Properties predicted by machine learning for known or invented materials (not first-principles results)

Be₃Cd₂K₆P₄Si₅ (P1̄) by ML-r2SCAN -> hole effective mass m_p* 0.79 m0
Rb₂ZrP₂ (rubidium zirconium phosphide) (Ibam) by ML-r2SCAN+rVV10 -> hole effective mass m_p* 0.55 m0
ordered CdSe₀.₂₅S₀.₇₅ (I4̄2m) by ML-r2SCAN -> hole effective mass m_p* 0.90 m0
PbMnI4 (C2/m) by ML-r2SCAN+U+rVV10 -> hole effective mass m_p* 1.00 m0
As₂MgO₁₀V₂ (C2) by ML-r2SCAN+U -> hole effective mass m_p* 10.0 m0
Ag₃Bi₂Ca₄O₁₃Sb (P2₁/c) by ML-r2SCAN, averaged at 300 K, over all directions -> direction-averaged hole mass 3.5 m0
C20H11F2NO2 (P-1) by ML-r2SCAN+rVV10 -> hole effective mass m_p* 8.5 m0
CsLiAg₂Cl₄ (cesium lithium silver chloride) (I222) by ML-r2SCAN+rVV10 -> hole effective mass m_p* 0.89 m0
Ag₂ZnZr₂F₁₂·6H₂O (P2₁/c) by ML-r2SCAN+U -> hole effective mass m_p* 25.7 m0
GeSCl2 (Pnna) by ML-r2SCAN+rVV10 -> hole effective mass m_p* 4.0 m0
C₁₀H₁₀BrO₅P (P1̄) by ML-r2SCAN+rVV10 -> hole effective mass m_p* 7.1 m0
Cs₂TiF₆ (cesium titanium fluoride) (P3̄m1) by ML-r2SCAN -> hole effective mass m_p* 21.6 m0